Task: estimate the ML-DFT-r2SCAN result for Y3Sn3Rh2Cu (space group P-62m).
Answer: 633 nm reflectance 52.8 %

Task: estimate the ML-DFT-r2SCAN result for Y15Mn4Cu3PSe17 (space group Pmma, no. 51).
Answer: 633 nm reflectance 28.0 %

Q: What does ML-DFT-r2SCAN give for Ni5Ga3 (space group Cmmm)?
A: The 633 nm reflectance is 63.4 %.

Q: What does ML-DFT-r2SCAN give for V3Mo2 (space group R-3m, no. 166)?
A: The 633 nm reflectance is 60.7 %.

Task: estimate the ML-DFT-r2SCAN result for ZrSn2 (space group Fm-3, no. 202).
Answer: 633 nm reflectance 55.4 %

Q: What does ML-DFT-r2SCAN give for MgGa2Ge2 (space group Pnma, no. 62)?
A: The 633 nm reflectance is 60.0 %.

Q: What does ML-DFT-r2SCAN give for LaRhAl2 (space group P2_1/m, no. 11)?
A: The 633 nm reflectance is 54.4 %.

Q: What does ML-DFT-r2SCAN give for CaSi3IrPd (space group Cm, no. 8)?
A: The 633 nm reflectance is 51.1 %.

Task: estimate the ML-DFT-r2SCAN result for Sc3Ni2Sn4 (space group C2/m, no. 12).
Answer: 633 nm reflectance 49.0 %

Task: estimate the ML-DFT-r2SCAN result for Pd6Ru2B (space group Fm-3m).
Answer: 633 nm reflectance 71.5 %

Task: estimate the ML-DFT-r2SCAN result for SrY3Sc8V12 (space group P4/mmm, no. 123).
Answer: 633 nm reflectance 48.3 %

Task: estimate the ML-r2SCAN+rVV10 result for TaWS4 (space group Pm, no. 6).
Answer: 633 nm reflectance 25.6 %

Q: What does ML-DFT-r2SCAN give for TiPd6Ag (space group P4/mmm, no. 123)?
A: The 633 nm reflectance is 67.0 %.

Q: What does ML-DFT-r2SCAN give for H7Ti2Mg (space group P4/mbm, no. 127)?
A: The 633 nm reflectance is 38.1 %.

Task: estimate the ML-DFT-r2SCAN result for Y4SiN2Se (space group P2/m, no. 10).
Answer: 633 nm reflectance 35.6 %

Task: estimate the ML-DFT-r2SCAN result for IrAu3In4 (space group P4/mmm).
Answer: 633 nm reflectance 70.9 %

Q: What does ML-DFT-r2SCAN give for SrRuCuIn (space group P2_1/c, no. 14)?
A: The 633 nm reflectance is 52.5 %.

Task: estimate the ML-DFT-r2SCAN result for Li5Sr2Pd5 (space group Pmmm).
Answer: 633 nm reflectance 55.9 %

Task: estimate the ML-DFT-r2SCAN result for La2CuAu2 (space group Immm).
Answer: 633 nm reflectance 64.1 %

Q: What does ML-DFT-r2SCAN give for Hf3Pd8In4 (space group P6_3mc, no. 186)?
A: The 633 nm reflectance is 49.1 %.

Q: What does ML-DFT-r2SCAN give for CaAu2Zn2In (space group P-3m1)?
A: The 633 nm reflectance is 70.4 %.

Q: What does ML-DFT-r2SCAN give for S2CuSi (space group Cmcm, no. 63)?
A: The 633 nm reflectance is 19.0 %.

Q: What does ML-DFT-r2SCAN give for Al3InRu3 (space group P6/mmm, no. 191)?
A: The 633 nm reflectance is 55.1 %.

Q: What does ML-DFT-r2SCAN give for GdNi4Sn (space group F-43m)?
A: The 633 nm reflectance is 54.7 %.